Rb2PtCl6 (Fm-3m), Cl vacancy; ML-r2SCAN+rVV10 with HSE06 band edges (remark: further charges may be stable); charge-state transition level (0/+1) referenced to the VBM: 1.06 eV
GeSe2 (#43), Bi substituting for Ge (Bi_Ge); ML-HSE06 (remark: further charges may be stable); charge-state transition level (0/+1) referenced to the VBM: 1.00 eV
Hf7VO16 (P1), Hf on O's site; ML-r2SCAN with HSE06 band edges (remark: further charges may be stable); charge-state transition level (0/+1) referenced to the VBM: 2.70 eV
Nb2NiRuSn2 (#122), interstitial H (H_i); ML-r2SCAN with HSE06 band edges (remark: further charges may be stable); charge-state transition level (0/+1) referenced to the VBM: 0.56 eV
AgN2Nb (#166), Tc substituting for Nb (Tc_Nb); ML-HSE06 (remark: further charges may be stable); charge-state transition level (0/+1) referenced to the VBM: 0.55 eV
ordered In0.875Ga0.125P (#216), Sn substituting for In (Sn_In); ML-HSE06 (remark: further charges may be stable); charge-state transition level (0/+1) referenced to the VBM: 1.42 eV
O3W (#33), W monovacancy (V_W); ML-HSE06 (remark: further charges may be stable); charge-state transition level (0/+1) referenced to the VBM: 1.23 eV
ordered BaTe0.375Se0.5S0.125 (#119), Br substituting for Se (Br_Se); ML-r2SCAN+rVV10 with HSE06 band edges (remark: further charges may be stable); charge-state transition level (0/+1) referenced to the VBM: 2.48 eV
Ga2O3 (R-3c), Mg on Ga's site; ML-DD-RSH-CAM (remark: further charges may be stable); charge-state transition level (0/+1) referenced to the VBM: 1.22 eV
Ba4Ti3O10 (I4/mmm), interstitial O; ML-HSE06 (remark: further charges may be stable); charge-state transition level (0/+1) referenced to the VBM: 0.76 eV
KMo2O8Sc (#164), Mo on the Sc site (Mo_Sc); ML-r2SCAN with HSE06 band edges (remark: further charges may be stable); charge-state transition level (0/+1) referenced to the VBM: 3.14 eV
Te (#152), interstitial H (H_i); ML-r2SCAN+rVV10 with HSE06 band edges (remark: further charges may be stable); charge-state transition level (0/+1) referenced to the VBM: 0.53 eV